Task: estimate the ML-r2SCAN+D3 result for glassy As-Te-Se-Si (27 at.% Te, 23 at.% Se and 20 at.% Si, balance As) (remark: a learned potential made the glass).
Answer: formation energy -0.05 eV/atom

Q: What does ML-r2SCAN+D3 give for glassy S-Ge-Te-Si-Sb (30 at.% Ge, 23 at.% Te, 9 at.% Si and 7 at.% Sb, balance S) (remark: a learned potential made the glass)?
A: The formation energy is -0.16 eV/atom.

Task: estimate the ML-r2SCAN+D3 result for amorphous Ge14Ga72Te14 (remark: a learned potential made the glass).
Answer: formation energy -0.31 eV/atom

Task: estimate the ML-r²SCAN result for amorphous Si55Tm23Sr15Ta7 oxide (remark: a learned potential made the glass).
Answer: formation energy -3.11 eV/atom

Q: What does ML-r2SCAN+D3 give for glassy Se-S-Ge-Si (21 at.% S, 18 at.% Ge and 11 at.% Si, balance Se) (remark: a learned potential made the glass)?
A: The formation energy is -0.27 eV/atom.

Q: What does ML-r²SCAN give for glassy aluminum lanthanum tantalum silicon oxide (Al₀.₄La₀.₃Ta₀.₁₉Si₀.₁₁O₁.₇₄₅) (remark: a learned potential made the glass)?
A: The formation energy is -3.31 eV/atom.

Q: What does ML-r²SCAN give for glassy silicon aluminum lanthanum tantalum oxide (Si₀.₄₇Al₀.₃₉La₀.₀₇Ta₀.₀₇O₁.₈₀₅) (remark: a learned potential made the glass)?
A: The formation energy is -3.05 eV/atom.

Task: estimate the ML-r²SCAN result for glassy Si₂₁.₅Mg₁₄.₅Ti₃.₁O₅₅.₅N₅.₅ (remark: a learned potential made the glass).
Answer: formation energy -2.76 eV/atom